Values estimated by a neural network:

| Crystal | Symmetry | Method | Elastic modulus c33 [GPa] |
|---|---|---|---|
| tetragonal Sc2Co5InB2 | P4/mbm | ML-r2SCAN | 306 |
| orthorhombic MgAu8In2 | Immm | ML-r2SCAN | 141 |
| TiAuSn | P63/mmc | ML-r2SCAN | 140 |
| tetragonal La2Pd2Sn | P4/mbm | ML-r2SCAN | 113 |
| tetragonal Ag2AuSnSe4 | I-42m | ML-r2SCAN | 66 |
| tetragonal CaPdAgGa2 | P4/nmm | ML-r2SCAN | 106 |
| Sc4ZrAg3 | Amm2 | ML-r2SCAN | 120 |
| CTeSe2 | P1 | ML-r²SCAN+rVV10 | 29 |
| tetragonal Ni8Ga | I4/mmm | ML-r2SCAN | 283 |
| monoclinic Mg4FeSn3Pd2Rh | Cm | ML-r2SCAN | 131 |
| Na3Nb4Zn4S12 | P-4m2 | ML-r²SCAN+rVV10 | 77 |
| La8P3SeS4 | R-3m | ML-r²SCAN+rVV10 | 121 |
| tetragonal Ca2Ir3SSi4 | P-4m2 | ML-r2SCAN | 217 |
| orthorhombic YZnCu2 | Cmcm | ML-r2SCAN | 131 |
| orthorhombic MgBe2Se3 | Imm2 | ML-r2SCAN | 107 |
| monoclinic Dy9Tm9S16F22 | Pm | ML-r²SCAN+rVV10 | 152 |